| Crystal | Method | Free energy of segregation to grain boundaries [eV] |
|---|---|---|
| Au in the Ir matrix (T = 600 K) | ML-r2SCAN | -0.70 |
| Au in the Cu matrix (T = 400 K) | ML-r2SCAN | -0.34 |
| In in the Cu matrix (T = 700 K) | ML-r2SCAN | -0.55 |
| Ir in the Ni matrix (T = 700 K) | ML-r2SCAN | -0.21 |
| Tc in Al at 650 K | ML-r2SCAN | -0.27 |
| Br in the Al matrix (T = 700 K) | ML-r2SCAN | -1.61 |
| O in the Au matrix (T = 750 K) | ML-r2SCAN | -0.35 |
| Sn in the Pd matrix (T = 400 K) | ML-r2SCAN | -0.28 |
| Cl in the Pd matrix (T = 450 K) | ML-r2SCAN | -0.90 |
| Os in the Ni matrix (T = 700 K) | ML-r2SCAN | -0.15 |
| Tc in the Pt matrix (T = 800 K) | ML-r2SCAN | 0.02 |
| In in the Pt matrix (T = 450 K) | ML-r2SCAN | -0.20 |
| Mo in the Co matrix (T = 550 K) | ML-r2SCAN | -0.28 |
| Te in Cu at 500 K | ML-r2SCAN | -0.96 |
| Mg in the W matrix (T = 600 K) | ML-r2SCAN | -0.77 |
| Au in the Cu matrix (T = 800 K) | ML-r2SCAN | -0.32 |
| Cd in Ta at 550 K | ML-r2SCAN | -0.42 |
| Na in the Al matrix (T = 550 K) | ML-r2SCAN | -0.81 |
| I in the Co matrix (T = 400 K) | ML-r2SCAN | -1.30 |
| S in the W matrix (T = 650 K) | ML-r2SCAN | -2.92 |
| C solute in hcp Co at 700 K | ML-r2SCAN | -0.55 |
| Hg in the Ni matrix (T = 450 K) | ML-r2SCAN | -0.82 |
| Nb in the Ru matrix (T = 600 K) | ML-r2SCAN | -0.32 |
| Mn in the Ni matrix (T = 600 K) | ML-r2SCAN | -0.21 |
| Mn in the Ni matrix (T = 500 K) | ML-r2SCAN | -0.22 |
| Tc in the Cu matrix (T = 750 K) | ML-r2SCAN | -0.29 |
| Cd in Al at 850 K | ML-r2SCAN | -0.37 |
| Li in Ag at 750 K | ML-r2SCAN | -0.09 |
| Be in Pt at 900 K | ML-r2SCAN | -0.36 |
| Ba in the Pd matrix (T = 800 K) | ML-r2SCAN | -1.39 |
| Li in Ag at 900 K | ML-r2SCAN | -0.08 |
| H in Co at 600 K | ML-r2SCAN | -0.22 |